Output of a DFT surrogate (not first-principles results):

ML-r2SCAN+rVV10 run on P6_3/mmc C(0001) on Fm-3m SrF2(111) (remark: this method failed a lab check) finished: work of interfacial separation = 0.28 J/m²
ML-r2SCAN+rVV10 run on Fd-3m LaPt2(110) on C2/c ZrMo2O8(001) (remark: this method failed a lab check) finished: work of interfacial separation = 2.09 J/m²
ML-r2SCAN+rVV10 run on Fd-3m LaRh2(110) on C2/m BaBiO3(10-1) (remark: this method failed a lab check) finished: work of interfacial separation = 3.34 J/m²
ML-r2SCAN+rVV10 run on Pmc2_1 ScAlN2(100) [wurtzite (11-20)] on P-62m Pd2Si(0001) (remark: this method failed a lab check) finished: work of interfacial separation = 2.32 J/m²